Machine-learning estimates for known or invented materials (not first-principles results)

With ML-r²SCAN, we obtain for Mo with Sr in solid solution (750 K) a Gibbs free energy of grain boundary segregation of -2.22 eV.
Calculations on Ni with P in solid solution (650 K) with ML-r²SCAN yield a Gibbs free energy of grain boundary segregation of -1.03 eV.
Calculations on Cu with Ba in solid solution (750 K) with ML-r²SCAN yield a Gibbs free energy of grain boundary segregation of -2.28 eV.
With ML-r²SCAN, we obtain for Ru with Pb in solid solution (500 K) a Gibbs free energy of grain boundary segregation of -1.02 eV.
Calculations on O in Ag at 600 K with ML-r²SCAN yield a Gibbs free energy of grain boundary segregation of -0.36 eV.
With ML-r²SCAN, we obtain for Mn in Ni at 550 K a Gibbs free energy of grain boundary segregation of -0.21 eV.
With ML-r²SCAN, we obtain for Ta with Ba in solid solution (400 K) a Gibbs free energy of grain boundary segregation of -1.71 eV.
Calculations on Ni with Si in solid solution (450 K) with ML-r²SCAN yield a Gibbs free energy of grain boundary segregation of -0.42 eV.
With ML-r²SCAN, we obtain for Al with Zr in solid solution (900 K) a Gibbs free energy of grain boundary segregation of -0.42 eV.
With ML-r²SCAN, we obtain for Ti with Au in solid solution (500 K) a Gibbs free energy of grain boundary segregation of -0.34 eV.
Calculations on La in Pt at 850 K with ML-r²SCAN yield a Gibbs free energy of grain boundary segregation of -1.36 eV.
Calculations on Rh with K in solid solution (700 K) with ML-r²SCAN yield a Gibbs free energy of grain boundary segregation of -1.71 eV.
With ML-r²SCAN, we obtain for Ag with I in solid solution (700 K) a Gibbs free energy of grain boundary segregation of -0.61 eV.
With ML-r²SCAN, we obtain for W with Cr in solid solution (550 K) a Gibbs free energy of grain boundary segregation of -0.63 eV.
With ML-r²SCAN, we obtain for Co with Y in solid solution (600 K) a Gibbs free energy of grain boundary segregation of -1.51 eV.
With ML-r²SCAN, we obtain for Ti with Pt in solid solution (550 K) a Gibbs free energy of grain boundary segregation of -0.43 eV.